Compound; Space group; Theory; Single-crystal elastic constant C12 [GPa]
HfZrAu; I4mm; ML-r²SCAN; 84
Ti5Nb2SiSnC5; P3m1; ML-r²SCAN; 103
ScRuRhGa; #216; ML-r²SCAN; 129
Sr3Ag4Bi4; #71; ML-r²SCAN; 34
NbFe21Pd14Ru21; #160; ML-r²SCAN; 158
La2RuCoSi2; P3m1; ML-r²SCAN; 66
Ca2RhAgC; #123; ML-r²SCAN; 20
ordered ZrGe0.5Si0.5; #38; ML-r²SCAN; 101
BaTa2O3(PO4)2; #146; ML-r²SCAN; 47
Zr2SnBiPd3; #62; ML-r²SCAN; 108
HfZrOsIn2; #107; ML-r²SCAN; 89
ordered CaHf0.5Ti3.5N6; #164; ML-r²SCAN; 122